- K2IrCl5·H2O (space group #62), neutral vacant O site (VO), oxygen-rich environment: ML-r²SCAN formation energy 3.3 eV
- BiSc<sub>2</sub>O<sub>5</sub> (space group Immm), neutral Va<sub>Sc</sub> defect, Sc-rich: ML-r²SCAN formation energy 10.6 eV
- K<sub>3</sub>NaMo<sub>2</sub>O<sub>8</sub> (space group P-3m1), neutral Va<sub>O</sub> defect, O-rich: ML-r²SCAN formation energy 5.0 eV
- Rb<sub>2</sub>Ge<sub>4</sub>O<sub>7</sub> (space group P-3m1), neutral Va<sub>Ge</sub> defect, Ge-rich: ML-r²SCAN formation energy 5.7 eV
- MnH2SiPO6 (space group #12), neutral vacant H site (VH), hydrogen-rich environment: ML-r2SCAN+U formation energy 1.7 eV
- Ca<sub>2</sub>Ti<sub>3</sub>O<sub>8</sub> (space group C2/m), neutral Va<sub>O</sub> defect, O-rich: ML-r²SCAN formation energy 5.8 eV
- nickel monoaluminide (space group Pm-3m), neutral Va<sub>Ni</sub> defect, Ni-rich: ML-r²SCAN formation energy 1.1 eV
- ThTi<sub>6</sub>N<sub>2</sub> (space group P2<sub>1</sub>2<sub>1</sub>2), neutral Va<sub>Ti</sub> defect, Ti-rich: ML-r²SCAN formation energy 2.7 eV